Estimates for ideal, clean interfaces

Calculations on Ta₂C(0001) deposited on TaSb₂(001) with surrogate r2SCAN+rVV10 yield a work of separation (WoS) of 4.33 J/m^2. Calculations on NiAl(110) on Sr-ended SrMoO3(001) (cubic perovskite structure) with surrogate r2SCAN+rVV10 (remark: this method has passed no lab check, and failed one on pairs that react) yield an interfacial cleavage energy of 1.21 J/m^2.